crystal	theory	remark	interfacial work of separation [J/m2]
ThNCl bilayer	ML-r²SCAN+rVV10	this method failed a lab check	0.42
CdC4O2H4Cl2 bilayer	ML-r²SCAN+rVV10	this method failed a lab check	0.29